Estimates, from a fitted model

# ML-estimated band gap [eV]; ML-estimated formation enthalpy [eV/atom]
Ba0.48Sr0.52MoO4: 4.53, -2.67
lithium bismuth oxide Li$_5$BiO$_4$: 3.42, -1.85
lithium aluminum arsenide Li$_3$AlAs$_2$: 1.87, -0.78
Na0.1K0.9Cu2PS4: 2.97, -0.66
Cu1.764Ag0.196Zn0.99Ge0.28Si0.74Se4: 1.85, -0.49
Sc$_2$Ag$_5$As$_3$Se$_3$S$_7$: 1.48, -0.64
beryllium chromium sulfide BeCr$_2$S$_4$: 1.53, -1.00
lanthanum copper tin oxide La$_2$CuSnO$_6$: 2.00, -2.70
YBi(AsO$_4$)$_2$: 3.80, -2.03
Co(BiS$_2$)$_2$: 0.79, -0.39
Nd$_3$PSe$_5$Br$_2$ (space group #9): 1.99, -1.67
HgH$_2$C$_2$BrN$_3$: 3.92, 0.14
CeFeAgSe3: 1.06, -1.08
indium iron oxide In$_2$FeO$_4$: 1.98, -1.79
MgO6SiY2: 7.01, -3.63
Na$_2$Er$_3$Br$_8$Cl$_3$: 5.42, -2.19
H5SnBr1.14N2I1.86C (space group Amm2): 1.77, -0.33
NaInGeTe$_4$: 1.19, -0.43
Cu$_4$HgGe$_2$PdS$_8$ (space group #5): 1.36, -0.40
Gd$_6$Hf$_6$Mg$_2$MnO$_{24}$: 4.43, -3.67
La$_{0.97}$Ce$_{0.03}$I$_{0.75}$Br$_{2.25}$: 4.23, -2.22
Ga$_2$EuGeS$_6$: 2.58, -1.16
ordered Cu$_2$Te$_{0.75}$S$_{0.25}$: 1.02, -0.16
LaHoS3: 2.21, -2.40